formula  space group  functional  shear modulus [GPa]
KBiHg4S4  F-43m  ML-r2SCAN+rVV10  8.6